Output of a DFT surrogate for materials that may not exist (not simulated directly).

When tin(100)/dihafnium sulfide (10-12) is calculated with ML-r2SCAN+rVV10 (remark: this method failed a lab check), the interfacial work of separation is 2.71 J/m2.

When molybdenum diselenide (0001)/cadmium telluride (110) is calculated with ML-r2SCAN+rVV10 (remark: this method failed a lab check), the interfacial work of separation is 0.21 J/m2.

When the (1 0 0) surface plane of scandium silver sulfide Sc6AgS5 [C2/m] is calculated with ML-DFT-r2SCAN, the workfunction is 3.07 eV.

We ran ML-r2SCAN+rVV10 with HSE06 band edges on Zr2N2S(0001)/scandium aluminate (001) and found that its valence band offset ΔE_v (positive if lower in the substrate) is 2.30 eV.